Compound & Functional & Remark & Interface separation energy [J m-2] \\
\hline
Mg3BN3 (10-12) covered by CoGa (110) & ML-r2SCAN+rVV10 & this method failed a lab check & 1.61 \\
P-6m2 WN(0001) on I4/mmm Nd2O2Te(102) & ML-r2SCAN+rVV10 & this method failed a lab check & 1.91 \\
ZnO (11-20) covered by CaCl2 (010) & ML-r2SCAN+rVV10 & this method failed a lab check & 0.89 \\
P6/mmm TaB2(10-12) on R-3m Bi(01-12) & ML-r2SCAN+rVV10 & this method failed a lab check & 2.02 \\
Y2O3 (110) covered by Tl (0001) & ML-r2SCAN+rVV10 & this method failed a lab check & 0.66 \\
PbSe (100) covered by HfSiO4 (101) & ML-r2SCAN+rVV10 & this method failed a lab check & 0.83 \\
GaP (100) covered by triclinic HfZrO4 (101) [baddeleyite (-101)] & ML-r2SCAN+rVV10 & this method failed a lab check & 1.31 \\
TaRuSb (110) covered by Al (100) & ML-r2SCAN+rVV10 & this method failed a lab check & 2.70 \\